orthorhombic Ir₂RhGe (Pmc2₁, #26); ML-r²SCAN; G-modulus 94 GPa
monoclinic Np₂O₂Cl₄F (C2/m, #12); ML-r²SCAN+U; G-modulus 16.4 GPa